Provenance: each value below was estimated by a machine-learned model emulating the named method, and none was calculated or measured. Some random noise has been added.

For the best-site segregation energy (interface minus semiconductor interior) of Zn on the Ge sublattice at the junction of Pt2Ge (Fe2P type) and germanium(100) (remark: an idealized interface), ML-r²SCAN yields about -0.6 eV.
System: the Sc_i defect at the buried interface of C49-TiSi2-covered germanium(111) (remark: an idealized interface); functional: ML-r²SCAN; interfacial dopant segregation energy: about -1.3 eV.
What does ML-r²SCAN give for the segregation energy (dopant energy at the best interface site minus that inside the semiconductor) of dinickel germanide on silicon(110) with one C atom in an interstitial position at the interface (remark: an idealized interface)? -1.86 eV.
The ML-r²SCAN data give the interfacial dopant segregation energy for the Ru interstitial at the interface of lanthanum disilicide on germanium(100) (remark: an idealized interface) as -3.23 eV.
Turning to titanium on silicon(100) with one P atom in place of a host Si atom at the interface (remark: an idealized interface), the ML-r²SCAN interface segregation energy amounts to -1.23 eV.
